Note: every value here is a machine-learned estimate of the named method's result; none was calculated or measured. Some random noise has been added.

Estimated binding energy (drop in energy from two distant neutral defects to one neutral pair) for a single F interstitial in the first coordination shell of Se on the Si sublattice in SiGe (surrogate HSE06): 1.4 eV.
The surrogate HSE06 number for the pair binding energy (energy of the isolated neutral defects minus that of the neutral pair) of a defect pair in quartz-type GeO2 with the Li_i defect next to the C_Ge substitutional defect is 1.01 eV.
In the case of Nb(110) deposited over 3.4 atoms/nm² of O on HfO2(-111) (baddeleyite structure) (remark: this method failed a lab check: a work of adhesion's change between two substrates), the separation energy per unit area (after relaxation, impurity kept on the side that minimizes the energy) from surrogate r2SCAN+rVV10 is 1.9 J/m².
The surrogate HSE06 result for the pair binding energy (energy of the isolated neutral defects minus that of the neutral pair) of an interstitial Mo atom paired with the Zn_i defect at nearest-neighbour distance in fluorite CeO2 is 0.57 eV.
The surrogate HSE06 pair binding energy (energy of the isolated neutral defects minus that of the neutral pair) for the Si_Ge substitutional defect in the first coordination shell of interstitial Zr in quartz-type GeO2 is 0.8 eV.
For a complex of Cd at a site normally held by Ge and substitutional Mg on the Ge site at nearest-neighbour separation in SiGe, ordered as zinc blende (the real alloy is random), the surrogate HSE06 neutral-pair binding energy (positive when the pair is more stable than its separate neutral parts) is 0.81 eV.
Surrogate HSE06 | a pair of adjacent defects in silicon comprising a single Pd interstitial and Cl at an interstitial site | neutral-pair binding energy | about 0.8 eV
[surrogate r2SCAN] The segregation energy (final minus initial energy as the dopant leaves the semiconductor interior for the best interface site) for the Y5Ge3/Si(111) interface with an extra Ag atom between lattice sites (remark: an idealized interface) is -2.1 eV.
